Approximate values from a learned model for materials that may not exist (not first-principles results)

Q: What does ML-r2SCAN+rVV10 with HSE06 band edges give for a Sb interstitial (Sb_{i}) in IrSbS4 in #12 (at the allowed chemical potentials that minimize its formation energy) (remark: further charges may be stable)?
A: The formation energy ΔE_f with the Fermi level at the center of the bandgap is 2.54 eV.

Q: What does ML-r2SCAN with HSE06 band edges give for Ag at the Hg position (AgHg) in Hg2CdS3 in #36 (at the allowed chemical potentials that minimize its formation energy) (remark: further charges may be stable)?
A: The formation energy ΔE_f with the Fermi level at the center of the bandgap is 0.59 eV.

Q: What does ML-r2SCAN with HSE06 band edges give for Se on As's site in AuGeAs in C2 (in the growth that favours it most) (remark: further charges may be stable)?
A: The formation energy ΔE_f with the Fermi level at the center of the bandgap is 0.38 eV.

Q: What does an ML model of the study of a defect (r2SCAN+rVV10, against HSE06's band edges) give for an interstitial Hg atom (Hg_{i}) in CaSiAs2S6 in #4 (remark: further charges may be stable)?
A: The defect formation energy for a midgap Fermi level, minimized over the allowed atomic chemical potentials is 1.65 eV.

Task: estimate the ML-r2SCAN+rVV10 with HSE06 band edges result for F on S's site in Ag2CdSnSe3S in Cm (in the growth that favours it most) (remark: further charges may be stable).
Answer: formation energy ΔE_f with the Fermi level at the center of the bandgap 1.12 eV

Q: What does ML-r2SCAN+rVV10 with HSE06 band edges give for F at the Te position (FTe) in WTe2 in #194 (at the allowed chemical potentials that minimize its formation energy) (remark: further charges may be stable)?
A: The formation energy ΔE_f with the Fermi level at the center of the bandgap is 2.17 eV.

Task: estimate the ML-r2SCAN with HSE06 band edges result for P at the S position (PS) in LaCuOS in #129 (at the allowed chemical potentials that minimize its formation energy) (remark: further charges may be stable).
Answer: formation energy ΔE_f with the Fermi level at the center of the bandgap 1.22 eV

Q: What does ML-r2SCAN with HSE06 band edges give for Ni at the Zn position (NiZn) in BaZn(BO3)F in #174 (at the allowed chemical potentials that minimize its formation energy) (remark: further charges may be stable)?
A: The formation energy ΔE_f with the Fermi level at the center of the bandgap is 0.47 eV.